Estimated by a model fitted to DFT

Compound	System	Functional	Binding energy of the complex (positive = bound) for (Re_Hf–Sc_Hf)′ from Re_Hf× + Sc_Hf′ [eV]
baddeleyite-type HfO₂	rhenium–scandium defect pair (Re_Hf–Sc_Hf)	estimated HSE	0.05